Machine-learning estimates, not calculations

| Crystal | Space group | System | Theory | Migration barrier [eV] |
|---|---|---|---|---|
| 4H-SiC | - | Coᵢ diffusion, q = +1 | ML-estimated r²SCAN | 2.16 |
| hexagonal BN | - | Kᵢ diffusion, q = +1 | ML-r²SCAN | 0.3 |
| CoSi2 | Fm-3m | Ni migration by the vacancy mechanism, fluorite-type, on Co's site, paired with a vacancy of Co | ML-estimated r²SCAN | 2.6 |
| Al2O3 | R-3c | As migration by the interstitial mechanism, corundum, charge +3 | surrogate HSE06 | 2.97 |
| bixbyite Y₂O₃ | - | Coᵢ diffusion, q = 0 | estimated r²SCAN | 0.78 |
| bixbyite In₂O₃ | - | Taᵢ diffusion, q = +1 | surrogate r²SCAN | 1.81 |
| orthorhombic Si₂N₂O | - | Wᵢ diffusion, q = +3 | ML-predicted r²SCAN | 1.12 |
| zinc-blende ZnSe | - | Moᵢ diffusion, q = +1 | ML-r²SCAN | 0.86 |
| zinc-blende GaP | - | Ga-vacancy-assisted migration of Ga-site Zr, q = -2 | ML-r²SCAN | 2.17 |
| rhombohedral LiTaO₃ | - | Sᵢ diffusion, q = 0 | ML-estimated r²SCAN | 0.77 |
| ZrO2 | P42/nmc | Ta migration by the interstitial mechanism, tetragonal, charge +3 | ML-estimated HSE06 | 2.28 |
| rhombohedral YOF | - | Feᵢ diffusion, q = +3 | surrogate r²SCAN | 2.13 |
| bulk 2H-WSe₂ | - | Cuᵢ diffusion, q = +1 | ML-r²SCAN | 0.61 |
| zinc-blende ZnTe | - | Hᵢ diffusion, q = +1 | surrogate r²SCAN | 0.5 |
| wurtzite ZnO | - | Nbᵢ diffusion, q = +2 | ML-estimated HSE06 | 1.01 |
| bcc Mo | - | Mo-vacancy-assisted migration of Mo-site Ba | estimated r²SCAN | 1.9 |
| Y3Al5O12 | Ia-3d | Pd migration by the interstitial mechanism, garnet, charge +1 | ML-r²SCAN | 0.64 |
| zinc-blende ZnS | - | Coᵢ diffusion, q = +1 | ML-predicted HSE06 | 0.58 |
| rock-salt MgO | - | Iᵢ diffusion, q = -1 | surrogate HSE06 | 1.08 |
| rutile TiO₂ | - | Fᵢ diffusion, q = +1 | surrogate r²SCAN | 1.54 |
| Pt | Fm-3m | P migration by the vacancy mechanism, fcc, on Pt's site, paired with a vacancy of Pt | ML-r²SCAN | 0.6 |
| diamond-cubic Si | - | Si-vacancy-assisted migration of Si-site W, q = -1 | estimated r²SCAN | 1.99 |
| hexagonal La₂O₃ | - | Agᵢ diffusion, q = +2 | estimated r²SCAN | 1 |
| BeO | P63mc | Ta migration by the interstitial mechanism, wurtzite, charge +2 | ML-predicted r²SCAN | 2.08 |